formula	space group	theory	remark	result
Cu(001) on TiO2(110) (brookite structure)	-	ML-r²SCAN+rVV10	this method failed a lab check	work of separation 1.02 J/m²
Sr₃Pt₂Zn₃	Cmcm, orthorhombic	ML-DFT (r2SCAN)	-	bulk modulus 47.5 GPa
non-crystalline Sn-Ga-Al-O (cation ratio Sn:Ga:Al = 50:30:20)	-	ML-DFT (r2SCAN)	a learned potential made the glass	static dielectric constant 12.8
non-crystalline gallium-germanium-selenium-sulfur (16 at.% Ga, 15 at.% Ge, 37 at.% Se and 32 at.% S)	-	ML-r²SCAN+D3	a learned potential made the glass	estimated gap without tail states 1.76 eV
Y₆Mg₂Sb	Immm, orthorhombic	ML-DFT (r2SCAN)	-	estimated band gap 0.00 eV
non-crystalline Hf-Sc-O (cation ratio Hf:Sc = 70:30)	-	ML-r²SCAN+rVV10	a learned potential made the glass	formation energy -3.76 eV/atom
amorphous SiO2/HfO2 with an oxide layer of 75% Dy and 25% Po	-	ML-DFT (r2SCAN)	a learned potential made the glass; this method failed a lab check; the HfO2 is largely crystalline	threshold shift -0.684 V
Pt(001) on La2SiO5(100) (X1 oxyorthosilicate structure)	-	ML-r²SCAN+rVV10 with HSE06 band edges	-	electron barrier 3.54 eV